Crystal & Symmetry & System & Method & Remark & Result \\
\hline
Sb₂PbS₆ & Imm2, #44 & - & ML-r²SCAN+rVV10 & - & formation energy -0.26 eV/atom \\
(041)-oriented ScCo₃ surface & Cmcm, #63 & - & ML-r2SCAN & - & surface energy 2.04 J/m2 \\
Ba₂ZnN₂ & I4/mmm, #139 & Li_{Zn} center & ML-DD-RSH-CAM & further charges may be stable & transition level above valence band (0/-1) 0.66 eV \\
copper(111)/molybdenum monocarbide (101̄0) interface & - & - & ML-r²SCAN+rVV10 & this method failed a lab check & work of separation 3.69 J/m² \\
TiMn₂Ag₄ & I4/mmm, #139 & - & ML-r2SCAN & - & plasma frequency 3.51 eV \\
P63/mmc InSe(0001) on P63/mmc SrCuAs(0001) & - & - & ML-r²SCAN+rVV10 & this method failed a lab check & work of separation 0.79 J/m² \\
ruthenium ditelluride (110)/calcium peroxide (001) heterostructure & - & - & ML-r²SCAN+rVV10 with HSE06 band edges & - & valence offset (film less substrate) 1.02 eV \\
KCrV₂O₇ & P2/c, #13 & - & ML-r²SCAN+U & - & shear modulus 42.6 GPa \\
(101)-oriented MgMn₃Zn₃PdAu₈ surface & C222, #21 & - & ML-r2SCAN & - & surface energy 1.10 J/m2 \\
tungsten hemicarbide (W₂C) & I4/mcm, #140 & (312) face & ML-PBEsol & - & work function 4.54 eV \\
LaZn₅(101̄0)/hexaindium heptasulfide (100) & - & - & ML-r²SCAN+rVV10 with HSE06 band edges & this method failed a lab check & electron barrier 0.09 eV \\
amorphous Y₀.₇Zr₀.₃O₁.₆₅/gallium nitride & - & - & ML-r²SCAN with hybrid band edges & a learned potential made the glass; this method failed a lab check & electron barrier 1.48 eV \\
I4/mmm Dy2O2Te(102) on P63/m Si3N4(10-10) & - & - & ML-r²SCAN+rVV10 with HSE06 band edges & 4f levels left out & valence offset (film less substrate) 1.55 eV \\
In₀.₆₂₅Ga₀.₃₇₅As₀.₁₂₅P₀.₈₇₅/Al₀.₁₈₇₅Ga₀.₈₁₂₅P₀.₅₆₂₅Sb₀.₄₃₇₅ interface (substrate: InAs(001)) & - & - & ML-HSE06+SOC & this method failed a lab check & electron barrier from the first layer into the second 0.28 eV \\
K₂AgTaTe₄ & Fddd, #70 & - & ML-r2SCAN & - & mean lattice thermal conductivity with one isotope of each element at 300 K by the Boltzmann equation in r2SCAN 0.36 W/(m K) \\
Ag2TiO3 & P212121 & Ag and Ti on each other's sites, charge: 0 & ML-r2SCAN & - & energy to exchange two nearby atoms 2.30 eV \\